Machine-learning estimates for materials that may not exist (not calculations).

Pt2Nb2Y (I4/mmm, #139) by ML-r²SCAN -> cohesive energy per atom with spin-orbit coupling (SOC) 6.2 eV atom⁻¹
Nb2Sc2C3 (C2/m, #12) by ML-r²SCAN -> DFT+SOC formation energy -0.7 eV atom⁻¹
calcium hydrogen difluoride (Ca(HF2)2) (Fddd, #70) by ML-r²SCAN -> polaron effective mass m*_p (electron) 1.8 m_e
Ag6SrGe2 (P4/mmm, #123) by ML-r²SCAN -> elastic modulus c33 102 GPa
ZnNi3P2 (P4/mmm, #123) by ML-r²SCAN -> estimated E_g^SOC 0.0 eV
amorphous Te0.52Si0.25Mg0.23O1.77 by ML-r2SCAN with HSE06's shift (remark: a learned potential made the glass; this method failed a lab check) -> optical constant n at 633 nm 1.90
Ca3In2WO9 (Immm) by ML-r2SCAN shifted to the HSE06 gap -> estimated absorption onset energy minus bandgap 0.34 eV
Ca8Ga4Cu3Ag9 (P-6) by ML-r²SCAN -> interband ε_2 at 1.25 eV 25
BaZrIr4 (F-43m) by ML-r²SCAN -> B/G 2.7
Zr6CN (P-31c, #163) by ML-r²SCAN -> D_calc 6.3 g/cm³
In2ErO4Cl (102) surface (P4/mmm, #123) by ML-r²SCAN (remark: 4f levels left out) -> estimated band gap energy at the crystal face 2.0 eV
W2CuLi2O8 (P-1, #2), at 300 K by ML-r2SCAN+U -> lattice thermal conductivity along [001] 4 W/(m K)
Cs8Te4Cl7OF16 (P-1, #2) by ML-r2SCAN + spin-orbit coupling -> coefficient α of the SOC-induced valence-band spin splitting 0.000 eV Å
Pb2Ag3S2 (R-3m, #166) by ML-r²SCAN -> DFT+SOC formation energy -0.2 eV atom⁻¹
Au2HfCa2 (Immm, #71) by ML-r²SCAN -> interband ε_2 at 0.75 eV 39
RbInS2O8 (R-3, #148) by ML-r2SCAN + spin-orbit coupling -> spin-splitting coefficient α_CB 0.000 eV Å